ML-r²SCAN+rVV10 predicts that a NaF (100)/Ca3BiN (100) stack (remark: this method failed a lab check) has a work of separation of 0.5 J/m².
ML-r²SCAN+rVV10 gives a NaMgAs (001)/SrSn (001) stack (remark: this method failed a lab check) a work of separation of 0.5 J/m².
ML-r2SCAN predicts that a neutral vacant lutetium site in LuNbO4 (lutetium niobate) [#15] (μ_Lu at the Lu-rich limit) has a defect formation energy of 15.0 eV.
ML-r2SCAN predicts that Y10Zn16Ag10Rh9 [#12] has a shear modulus of 33 GPa.
ML-r2SCAN gives Co3B on SiGe(001) an interface energy of 1.1 J/m².
ML-r2SCAN gives cubic barium yttrium tantalate a shear modulus of 88 GPa.
ML-HSE06 predicts that amorphous S67Si29Sb4 (remark: a learned potential made the glass) has a predicted gap without tail states of 3.5 eV.
ML-r²SCAN+rVV10 gives the (0001) face of La7MnGa4Pt7 [#164] a work function of 2.7 eV.
ML-r2SCAN gives the (10-14) face of NaBaTiNbO6 [#160] a surface energy of 1.1 J/m2.
ML-r2SCAN predicts that Zr3Mo2N3 [#147] has a bulk modulus of 245 GPa.
ML-r2SCAN gives a dilute Al solute in V [P63/mmc] a heat of solution from its element of -0.8 eV.
ML-r²SCAN+D3 gives amorphous Te51Ge23Ga15Si11 (remark: a learned potential made the glass) a formation energy of 0.0 eV/atom.
ML-r²SCAN+rVV10 predicts that MnCr2Se2S2 [#227] has a static permittivity of 11.
ML-r2SCAN gives crystalline Ta3ZrN4 on amorphous ZrO2 with 2 O/nm² between them (remark: a learned potential made the glass; this method failed a lab check) an effective work function of 4.0 eV.
ML-r²SCAN+rVV10 with HSE06 band edges gives CuPd(110) on CaO(001) (rock salt structure) an electron barrier of 3.0 eV.
ML-r²SCAN+rVV10 with HSE06 band edges predicts that the IrO2 (110)/PtS2 monolayer junction (remark: this method failed a lab check) has an electron barrier of 1.4 eV.
ML-HSE06 predicts that Mg2Mn3O8 [C2/m] has a predicted band gap of 3.5 eV.
ML-r²SCAN+rVV10 predicts that Mg2Sc6Zn2HgS14 [#7] (temperature: 300) has a mean lattice thermal conductivity with one isotope of each element at 300 K by the Boltzmann equation in r2SCAN of 2.2 W/(m K).
ML-r²SCAN+rVV10 predicts that the (112) surface of InAl3O6 [P42/mcm] (from the bulk band edges) has an ionization energy of 7.2 eV.
ML-r2SCAN gives the Ba impurity in Al at T = 750 K a free energy of segregation to grain boundaries of -2.2 eV.
ML-r²SCAN+rVV10 predicts that La2Pu2Tl4SnS9 [#2] has a hole mass of 4 m_e.
ML-r2SCAN predicts that amorphous Ni56Al44 (remark: a learned potential made the glass) has a formation energy of -0.4 eV/atom.
ML-r2SCAN gives a neutral Fe vacancy in Sc6Fe16Ga7 [Fm-3m] (Fe-rich) a defect formation energy of 1.0 eV.
ML-r²SCAN+rVV10 with HSE06 band edges gives ScAl3N4 (010) [wurtzite (11-20)] on top of LuNbO4 (010) a valence offset (film less substrate) of 1.6 eV.
ML-r2SCAN gives YZn6Ga2 [#123] an energy of formation of -0.3 eV/atom.
ML-r²SCAN+rVV10 predicts that amorphous Se47As33Sb20 (remark: a learned potential made the glass) has a formation energy of -0.1 eV/atom.
ML-r2SCAN gives Y9LuSc2O18 [Cmc21] (at 300 K) an isotopically pure lattice thermal conductivity of 6 W/(m K).
ML-r²SCAN+rVV10 predicts that an Ir2Si (001)/GaAs (111)B stack, coincidence cell 2 (remark: this method failed a lab check) has a work of separation of 2.5 J/m².
ML-r2SCAN gives a dilute Mn impurity in Ti (titanium) [#194] a heat of solution from its element of 0.1 eV.
ML-r²SCAN+rVV10 predicts that amorphous Ge43Te30Ga16S11 (remark: a learned potential made the glass) has a Young's modulus of 43 GPa.
ML-r²SCAN+rVV10 gives Cs5Rb10Na2Li3Br20 [I-42d] a predicted band gap of 4.7 eV.
ML-r2SCAN predicts that Sm2BeO4 [#33] has a mean electron mass of 1.4 m_e.